Estimated by a model fitted to DFT

At the ML-r2SCAN+rVV10 level, hcp lutetium (10-11) on a cubic lithium antimonide (111) substrate (remark: this method failed a lab check: work of separation) shows a work of separation of 1.26 J/m².